Learned estimates of DFT results (not simulated directly):

ML-DFT (r2SCAN) run on Ir7Zn5B3 (space group Pmma) finished: C33 = 378 GPa
ML-DFT (r2SCAN) run on La2CuPuS5 (space group Pnma) finished: C33 = 121 GPa
ML-r²SCAN+U run on MnGa3Cu3F16 (space group Pna21) finished: C33 = 108 GPa
ML-DFT (r2SCAN) run on HfZnCr4 (space group F222) finished: C33 = 185 GPa
ML-DFT (r2SCAN) run on Sr3Be34B12Ir12Pd4 (space group P42/n) finished: C33 = 335 GPa
ML-DFT (r2SCAN) run on Ca3ScZn4Ir3Pd (space group Pmn21) finished: C33 = 118 GPa
ML-DFT (r2SCAN) run on Ca2RuPd3Ge4 (space group P-4m2) finished: C33 = 158 GPa
ML-r²SCAN+rVV10 run on Ba4Ag2CuAu (space group P31m) finished: C33 = 20 GPa
ML-r²SCAN+rVV10 run on Th3TeS8 (space group R-3m) finished: C33 = 39 GPa
ML-DFT (r2SCAN) run on BaNi2In9 (space group P6/mmm) finished: C33 = 81 GPa
ML-DFT (r2SCAN) run on Sr8NiAu2 (space group C2/m) finished: C33 = 31 GPa
ML-r²SCAN+rVV10 run on CaZrAs2 (space group R-3m) finished: C33 = 128 GPa
ML-r²SCAN+rVV10 run on KTlGe2Bi6 (space group R3) finished: C33 = 34 GPa
ML-r²SCAN+rVV10 run on CaSn7(SCN)8F8 (space group Cm) finished: C33 = 27 GPa
ML-DFT (r2SCAN) run on RhAuIn4 (space group P4/mmm) finished: C33 = 128 GPa
ML-DFT (r2SCAN) run on La2RuZnC (space group P4/mmm) finished: C33 = 310 GPa
ML-DFT (r2SCAN) run on CuGa2SeS3 (space group P1) finished: C33 = 70 GPa
ML-DFT (r2SCAN) run on Ti2Si (space group C2/m) finished: C33 = 262 GPa
ML-DFT (r2SCAN) run on Y3NiZr (space group P-3m1) finished: C33 = 92 GPa
ML-DFT (r2SCAN) run on Zr2RuNiSb2 (space group I-42d) finished: C33 = 249 GPa
ML-DFT (r2SCAN) run on CaY3Mg4 (space group P4/mmm) finished: C33 = 58 GPa
ML-DFT (r2SCAN) run on YIAg (space group Cmcm) finished: C33 = 55 GPa
ML-DFT (r2SCAN) run on CaLa8CS9 (space group C2/m) finished: C33 = 121 GPa
ML-DFT (r2SCAN) run on LaHfCu (space group P4/nmm) finished: C33 = 85 GPa